Neural-network predictions (not calculations)

Task: estimate the ML-r²SCAN result for Ga5In3O12 (space group P1) (temperature: 300).
Answer: mean lattice thermal conductivity with one isotope of each element at 300 K by the Boltzmann equation in r2SCAN 7.5 W/(m K)

Q: What does ML-r²SCAN+rVV10 give for WTl2Se4 (space group C2, no. 5) (for T = 300 K)?
A: The isotopically pure lattice thermal conductivity is 0.36 W/(m K).

Q: What does ML-r²SCAN give for MgCuYSe3 (space group P21/m, no. 11) (for T = 300 K)?
A: The isotopically pure lattice thermal conductivity is 1.71 W/(m K).

Task: estimate the ML-r²SCAN+rVV10 result for Ag4Y4Te4Se3O (space group Pnma, no. 62) (for T = 300 K).
Answer: isotopically pure lattice thermal conductivity 0.60 W/(m K)

Task: estimate the ML-r²SCAN result for LiAsO3 (space group C2/c).
Answer: mean lattice thermal conductivity with one isotope of each element at 300 K by the Boltzmann equation in r2SCAN 2.16 W/(m K)

Task: estimate the ML-r²SCAN result for manganese(II) selenate (MnSeO4) (space group Cmcm, no. 63) (for T = 300 K).
Answer: isotopically pure lattice thermal conductivity 4.0 W/(m K)

Task: estimate the ML-r²SCAN+rVV10 result for BiYSe3 (space group P21/m, no. 11) (for T = 300 K).
Answer: isotopically pure lattice thermal conductivity 2.07 W/(m K)

Task: estimate the ML-r²SCAN result for CoMnIn4S8 (space group F-43m) (at 300 K).
Answer: isotopically pure lattice thermal conductivity 5.4 W/(m K)

Task: estimate the ML-r²SCAN result for WScO4 (space group P2/c, no. 13) (for T = 300 K).
Answer: isotopically pure lattice thermal conductivity 8.5 W/(m K)

Task: estimate the ML-r²SCAN result for Ta2Ga2Mn2O9 (space group P-3c1, no. 165) (temperature: 300).
Answer: mean lattice thermal conductivity with one isotope of each element at 300 K by the Boltzmann equation in r2SCAN 4.3 W/(m K)

Q: What does ML-r²SCAN give for C14H11NO2S (space group P-1)?
A: The mean lattice thermal conductivity with one isotope of each element at 300 K by the Boltzmann equation in r2SCAN is 1.51 W/(m K).

Q: What does ML-r²SCAN give for NiMgSi2O6 (space group P21/c, no. 14) (for T = 300 K)?
A: The isotopically pure lattice thermal conductivity is 8.5 W/(m K).